Estimates, from a fitted model

Columns: ML-estimated average volume per atom [Å³/atom]; ML-estimated enthalpy of formation [eV/atom]; ML-estimated thermal conductivity [W/(m K)]; ML-estimated shear modulus [gigapascals]; ML-estimated elastic modulus [GPa]
CaIn2Rh2, 20.9 -0.53 35.7 31 84
Pd0.6Pt0.4Ge, 15.92 -0.48 20.5 54 147
GaCo2H6F3, 8.88 -0.95 2.60 23 59
CsVC2O7, 15.18 -1.93 1.55 16 40.4
KC4O3N2H4Cl, 12.31 -0.68 1.76 7.3 18.6
V3GaBr3, 21.8 -0.83 1.38 18 44.4
AgLi2BO3, 10.80 -1.99 2.02 24 63
Sr3Se4, 29.1 -1.93 1.22 21 56